Compound & Space group & Theory & n-type DOS effective mass [m_0] \\
\hline
C$_{16}$H$_{12}$BrNO$_5$S & P$\bar{1}$, #2 & ML-r2SCAN+rVV10 & 8.9 \\